Estimated by a model fitted to DFT

K on Zr's site next to interstitial O in HfZrO4 in Pc (an ordered alloy) was studied in ML-estimated HSE06, where its binding energy (positive if they attract) (K_Zr(0) + O_i(0) → K_Zr–O_i(0)) equals 1.53 eV.

Within ML-estimated HSE06, diffusion of the Ta$_\text{Si}$-V$_\text{Si}$ complex in hexagonal SiC in No. 186 (4H, singly negative) is found to have a migration barrier of 4.64 eV.

The Mo$_\text{W}$–Be$_\text{i}$ center in 2H-WSe$_{2}$ in No. 194 was studied in ML-predicted HSE06, where its binding energy (positive if they attract) (Mo_W(0) + Be_i(+1) → Mo_W–Be_i(+1)) equals -0.13 eV.

Nb migration by the interstitial mechanism in C in Fd-3m (diamond-cubic, charge +2) was studied in ML-predicted r2SCAN, where its migration barrier equals 2.71 eV.

The Ba$_\text{Hf}$–Be$_\text{i}$ center in monoclinic HfO$_{2}$ was studied in ML-estimated HSE06, where its binding energy (positive if they attract) (Fermi level at the conduction band's bottom) equals 0.16 eV.

The Sc$_\text{La}$–Li$_\text{i}$ center in rhombohedral perovskite LaAlO$_{3}$ was studied in estimated HSE06, where its binding energy (positive if they attract) (between neutral defects) equals 0.35 eV.

Within ML-estimated HSE06, F on N's site next to interstitial Cl in wurtzite GaN in P63mc (remark: shallow levels aren't counted) is found to have a transition level above valence band (+3/+1) of 0.8 eV.

Within ML-HSE06, the Ag$_\text{Zr}$–C$_\text{O}$ center in m-ZrO$_{2}$ is found to have a binding energy (positive if they attract) (Ag_Zr(-2) + C_O(+6) → Ag_Zr–C_O(+4)) of 3.49 eV.

Within estimated HSE06, the Sc$_\text{Y}$–Si$_\text{Y}$ center in cubic Y$_{2}$O$_{3}$ in No. 206 (remark: shallow levels aren't counted) is found to have a transition level above valence band (+2/+1) of 0.74 eV.

Within ML-estimated HSE06, the Nb$_\text{Al}$–Zr$_\text{Al}$ center in theta-Al$_{2}$O$_{3}$ (remark: shallow levels aren't counted) is found to have a transition level above valence band (+3/+2) of 2.68 eV.

Within surrogate HSE06, migration of the Be interstitial in orthorhombic YF$_{3}$ in No. 62 (orthorhombic, doubly positive) is found to have a migration barrier of 0.95 eV.

The As$_\text{N}$–Si$_\text{N}$ center in AlN was studied in ML-HSE06 (remark: shallow levels aren't counted), where its transition level above valence band (+1/0) equals 2.71 eV.